Surrogate-model predictions

* β-Mo2N(001) on top of NaCl-type ThGe(100): surrogate r²SCAN+rVV10 work of separation (WoS) 3.64 J m-2
* I4/mcm Mo5Si3(110) on P63/mmc Na3P(0001): surrogate r²SCAN+rVV10 (remark: this method failed a lab check: work of separation) work of separation (WoS) 1.22 J m-2
* rhombohedral antimony triiodide (01-12) on top of hexagonal lithium phosphide (10-10): surrogate r²SCAN+rVV10 work of separation (WoS) 0.87 J m-2
* cubic TmMg(100) on top of cubic gallium phosphide (110): surrogate r²SCAN+rVV10 (remark: this method failed a lab check: work of separation) work of separation (WoS) 2.57 J m-2